Q: What does ML-r2SCAN give for Na5SiO4F [Cmcm]?
A: The elastic constant (C66) is 33 GPa.

Task: estimate the ML-r2SCAN result for Gd3BiO4Cl4 [P21].
Answer: lead of parallel spins over the best other order -3 meV per magnetic atom

Task: estimate the ML-r2SCAN result for Ag3NaF6 [P21/c].
Answer: highest longitudinal phonon frequency at gamma 462 cm-1

Q: What does ML-r2SCAN+U give for KNbO5PCl [P4/nmm]?
A: The hole mass (in the ab plane) is 5 m_e.